Sr₃AsN in C2/m was studied in ML-r²SCAN, where its CBM effective mass equals 0.28 m₀.
Within ML-r²SCAN+rVV10, Cd₈Zn₂₃CrTe₃₂ in P4̄2m is found to have a CBM effective mass of 0.87 m₀.
Cs2SrZn2H8 in C2 was studied in ML-r²SCAN, where its CBM effective mass equals 0.81 m₀.
Within ML-r²SCAN+rVV10, Rb₂RuBr₅F in I4mm is found to have a CBM effective mass of 17.8 m₀.
RbHgBrF₂ in P2₁/m was studied in ML-r²SCAN+rVV10, where its CBM effective mass equals 0.57 m₀.
Within ML-r²SCAN, La₂ZrN₂S₂ in I4/mmm is found to have a CBM effective mass of 0.39 m₀.
Within ML-r²SCAN+rVV10, Sr14Ca2V10PdO42 in P1 is found to have a CBM effective mass of 19.3 m₀.
Na4MgGe2S6 in C2 was studied in ML-r²SCAN, where its CBM effective mass equals 0.88 m₀.